Within ML-DFT-r2SCAN, Gd3Pd2 in P21/c is found to have an estimated band gap E_g of 0.00 eV.

Within ML-r2SCAN+rVV10, Nb3Ni6Bi4Te5Se18 in P2_1/m is found to have an estimated band gap E_g of 0.00 eV.